Properties predicted by machine learning for possibly hypothetical materials (not calculations).

## a-SiC$_{0.333}$ (ρ = 2.910 g/cm³)
ML-r2SCAN+rVV10 results
remark: a learned potential made the glass
Young's modulus E: 198 GPa

## a-Si$_{19.7}$K$_{17.2}$B$_6$O$_{57.1}$
ML-r2SCAN+rVV10 results
remark: a learned potential made the glass
Young's modulus E: 31.4 GPa

## amorphous Zr83Mg17 oxynitride with 15% N
ML-r2SCAN+rVV10 results
remark: a learned potential made the glass
Young's modulus E: 141 GPa

## amorphous Al69Cr31 oxynitride with 41% N
ML-r2SCAN+rVV10 results
remark: a learned potential made the glass
Young's modulus E: 163 GPa

## amorphous B41Zn36Si23 oxide
ML-r2SCAN+rVV10 results
remark: a learned potential made the glass
Young's modulus E: 58 GPa

## a-Ge:H (45 at.% H, ρ = 1.802 g/cm³)
ML-r2SCAN+rVV10 results
remark: a learned potential made the glass
Young's modulus E: 53 GPa

## amorphous tantalum-magnesium-lanthanum alloy (57 at.% Ta, 32 at.% Mg and 11 at.% La)
ML-DFT-r2SCAN results
remark: a learned potential made the glass; the modulus is about 15% above a fully relaxed glass's
Young's modulus E: 71 GPa

## amorphous germanium-arsenic-sulfur (19 at.% Ge, 38 at.% As and 43 at.% S)
ML-r2SCAN+rVV10 results
remark: a learned potential made the glass
Young's modulus E: 21.9 GPa

## amorphous Zn35Te57Sb8
ML-r2SCAN+rVV10 results
remark: a learned potential made the glass
Young's modulus E: 29.3 GPa

## a-Al$_{22.7}$Ta$_{9.9}$Si$_{2.8}$O$_{64.5}$
ML-r2SCAN+rVV10 results
remark: a learned potential made the glass
Young's modulus E: 124 GPa

## amorphous antimony-tellurium-selenium (38 at.% Sb, 51 at.% Te and 11 at.% Se)
ML-r2SCAN+rVV10 results
remark: a learned potential made the glass
Young's modulus E: 20.0 GPa

## amorphous Si33Se41S26
ML-r2SCAN+rVV10 results
remark: a learned potential made the glass
Young's modulus E: 12.9 GPa

## amorphous Bi7Te74Se19
ML-r2SCAN+rVV10 results
remark: a learned potential made the glass
Young's modulus E: 18.8 GPa

## amorphous antimony-selenium-sulfur (6 at.% Sb, 54 at.% Se and 40 at.% S)
ML-r2SCAN+rVV10 results
remark: a learned potential made the glass
Young's modulus E: 11.2 GPa

## amorphous In2O3-GeO2-ZnO (molar ratio 52.7:33.6:13.7)
ML-r2SCAN+rVV10 results
remark: a learned potential made the glass
Young's modulus E: 100 GPa

## amorphous Co46B29Ba25
ML-DFT-r2SCAN results
remark: a learned potential made the glass; the modulus is about 15% above a fully relaxed glass's
Young's modulus E: 47.8 GPa

## amorphous Pb-doped P$_2$O$_5$ (15 cation % Pb)
ML-r2SCAN+rVV10 results
remark: a learned potential made the glass
Young's modulus E: 46.6 GPa

## a-(Ti$_{0.48}$Zr$_{0.41}$Hf$_{0.11}$)O$_2$
ML-r2SCAN+rVV10 results
remark: a learned potential made the glass
Young's modulus E: 134 GPa

## amorphous yttrium-magnesium-tantalum alloy (63 at.% Y, 19 at.% Mg and 18 at.% Ta)
ML-DFT-r2SCAN results
remark: a learned potential made the glass; the modulus is about 15% above a fully relaxed glass's
Young's modulus E: 43.8 GPa

## amorphous P17Te8S75
ML-r2SCAN+rVV10 results
remark: a learned potential made the glass
Young's modulus E: 12.2 GPa

## a-Ta$_{15.5}$Ba$_{11}$Te$_{7.9}$O$_{65.6}$
ML-r2SCAN+rVV10 results
remark: a learned potential made the glass
Young's modulus E: 50.8 GPa

## a-Zn$_{22.4}$Hf$_{15.1}$Sn$_{3.3}$O$_{59.2}$
ML-r2SCAN+rVV10 results
remark: a learned potential made the glass
Young's modulus E: 117 GPa

## amorphous Fe86B10Mo4
ML-DFT-r2SCAN results
remark: a learned potential made the glass; the modulus is about 15% above a fully relaxed glass's
Young's modulus E: 155 GPa

## a-Si$_{12.8}$W$_{8.7}$Ti$_{5.6}$Al$_4$O$_{68.9}$
ML-r2SCAN+rVV10 results
remark: a learned potential made the glass
Young's modulus E: 52.1 GPa